# Properties predicted by machine learning for materials that may not exist (not first-principles results)

cubic Fe<sub>2</sub>CoSn (#216) by ML-r2SCAN meta-GGA -> plasma frequency 6.14 eV